Estimated by a model fitted to DFT

polar orthorhombic ZrO₂(110)/NdOCl(001); ML-r2SCAN+rVV10; ideal work of separation (W_sep) 0.86 J m-2
CuAu(101) on BeAl2O4(101) (olivine structure); ML-r2SCAN+rVV10 (remark: this method failed a lab check: a work of adhesion's change between two substrates); separation work 1.1 J m-2
Ta(110) on PdCoO2(01−11) (delafossite structure); ML-r2SCAN+rVV10 (remark: this method has passed no lab check, and failed one on pairs that react); separation work 4.41 J m-2
YZn(110)/InTaO₄(010); ML-r2SCAN+rVV10 (remark: this method failed a lab check: work of separation); ideal work of separation (W_sep) 2.75 J m-2
Pnma LaAsTe(001) on P-4m2 AlGaAs2(112) [zincblende (110)]; ML-r2SCAN+rVV10; ideal work of separation (W_sep) 0.63 J m-2
F-43m NiMnSb(100) on I41md NbP(001); ML-r2SCAN+rVV10; ideal work of separation (W_sep) 3.67 J m-2
interface between Ca(111) and Li₂CO₃(001); ML-r2SCAN+rVV10 (remark: this method failed a lab check: a work of adhesion's change between two substrates); separation work 0.49 J m-2
cubic CuI(110)/InGaN₂(100) [wurtzite (11-20)]; ML-r2SCAN+rVV10; ideal work of separation (W_sep) 0.68 J m-2
C2/c ZrMo2O8(20-1) on P-3m1 SrMg2As2(0001); ML-r2SCAN+rVV10; ideal work of separation (W_sep) 1.02 J m-2
In(001)/Ti₂GaC(10-10); ML-r2SCAN+rVV10; ideal work of separation (W_sep) 1.67 J m-2
InTe(111)/BaPd(111); ML-r2SCAN+rVV10; ideal work of separation (W_sep) 1.29 J m-2
HfW₂(110)/Cd(0001); ML-r2SCAN+rVV10; ideal work of separation (W_sep) 2.71 J m-2
SrTiO₃(110)/K₂Te(110); ML-r2SCAN+rVV10; ideal work of separation (W_sep) 0.75 J m-2
NiAl(110)/TaNi₃(001); ML-r2SCAN+rVV10; ideal work of separation (W_sep) 4.02 J m-2
TiIr₃(100)/HfB₁₂(111); ML-r2SCAN+rVV10; ideal work of separation (W_sep) 6 J m-2
CoPt(001)/LaGa₂(10-12); ML-r2SCAN+rVV10; ideal work of separation (W_sep) 3.39 J m-2
interface between Fe(110) and CoSi₂(111); ML-r2SCAN+rVV10 (remark: this method has passed no lab check, and failed one on pairs that react); separation work 3.84 J m-2
I-42m Ag2ZnSnS4(001) on Fm-3m BaO(100); ML-r2SCAN+rVV10; ideal work of separation (W_sep) 0.84 J m-2
Bi₃Se₄(0001)/TaSi₂(0001); ML-r2SCAN+rVV10; ideal work of separation (W_sep) 1.36 J m-2
VIr₃(111)/BaSiO₃(001); ML-r2SCAN+rVV10 (remark: this method failed a lab check: work of separation); ideal work of separation (W_sep) 1.15 J m-2
Cu₂GeTe₃(010)/Dy₂O₂Te(103); ML-r2SCAN+rVV10 (remark: this method failed a lab check: work of separation); ideal work of separation (W_sep) 0.43 J m-2
interface between Hf(0001) and HfC(110); ML-r2SCAN+rVV10 (remark: this method has passed no lab check, and failed one on pairs that react); separation work 4.74 J m-2
Fm-3m PbF2(111) on F-43m GaSb(111)B; ML-r2SCAN+rVV10; ideal work of separation (W_sep) 0.42 J m-2
TaRu(110)/PrMg₂(100); ML-r2SCAN+rVV10; ideal work of separation (W_sep) 2.92 J m-2